Machine-learning estimates, not calculations

At the surrogate HSE06 level, the As_O substitutional defect with a vacancy left by a missing O atom as its nearest neighbour in monoclinic HfO2 shows a stabilization energy of the pair in As_O(-1) + v_O(-1) → As_O–v_O(-2) of 0.6 eV.